Machine-learning estimates, not calculations

| Compound | Functional | Remark | Result |
|---|---|---|---|
| Fe(110) bonded to Ca-terminated CaTiO3(010) | ML-r2SCAN+rVV10 | this method failed a lab check: a work of adhesion's change between two substrates | ideal work of separation (W_sep) 1.37 J m⁻² |
| Mg(0001) on KCl(110) (rock salt structure) | ML-r2SCAN+rVV10 | this method failed a lab check: a work of adhesion's change between two substrates | ideal work of separation (W_sep) 0.29 J m⁻² |
| Ti2N(210) grown on PrHg(110) | ML-r2SCAN+rVV10 | - | separation work 2.28 J m⁻² |
| Rb2O(111) grown on Ga4GeO8(001) | ML-r2SCAN+rVV10 | - | separation work 0.69 J m⁻² |
| cubic CdS(110) grown on CdSnP2(110) | ML-r2SCAN+rVV10 | - | separation work 1.3 J m⁻² |
| PrH2(111) grown on BaO(100) | ML-r2SCAN+rVV10 | this method failed a lab check: work of separation | separation work 0.51 J m⁻² |
| Ir(111) grown on PtSb(10-10) | ML-r2SCAN+rVV10 | - | separation work 2.39 J m⁻² |
| NdCd(110) grown on ScPt3(100) | ML-r2SCAN+rVV10 | - | separation work 3.69 J m⁻² |